{"compound": "SrSnO3/BaGeO3 on Y0.5La0.5Sc0.5Al0.5O3(001)", "method": "an ML model of a dielectric-dependent hybrid+SOC", "remark": "this method failed a lab check", "hole barrier from the first layer into the second [eV]": -0.82}
{"compound": "hexagonal Li2O2", "space_group": "P-62m", "system": "Cl_{O}", "method": "ML-r²SCAN with HSE06 band edges", "remark": "further charges may be stable", "transition level above valence band (0/-1) [eV]": 1.91}